LaO(NO3) (lanthanum oxynitrate) [Pcca, #54] | ML-r2SCAN and r2SCAN+rVV10 | total (electronic + ionic) dielectric constant 11